Surrogate-model predictions

fcc Al (100)/cubic MgTe2 (100) interface
functional: estimated r²SCAN+rVV10
remark: this method failed a lab check: work of separation
work of separation: 0.59 J/m²

monoclinic TaSb2 (10-1)/orthorhombic Ca2Ge (100) interface
functional: estimated r²SCAN+rVV10
remark: this method failed a lab check: work of separation
work of separation: 1.3 J/m²

cubic Y2O3 (110)/cubic ZnS (110) interface
functional: estimated r²SCAN+rVV10
work of separation: 1.44 J/m²

hexagonal Tc (10-10)/hexagonal Cr2AlC (10-10) interface
functional: estimated r²SCAN+rVV10
work of separation: 3.6 J/m²

tetragonal CoPt (001)/tetragonal Sr2TiO4 (001) interface
functional: estimated r²SCAN+rVV10
remark: this method failed a lab check: work of separation
work of separation: 0.72 J/m²

tetragonal SrTiN2 (001)/tetragonal Ba2CaWO6 (110) interface
functional: estimated r²SCAN+rVV10
work of separation: 1.03 J/m²

Pbca PdS2(001) on P63/mmc MoSe2(0001)
functional: estimated r²SCAN+rVV10
work of separation: 0.36 J/m²

cubic TiW (100) [bcc (100)]/rutile IrO2 (100) interface
functional: estimated r²SCAN+rVV10
work of separation: 5.62 J/m²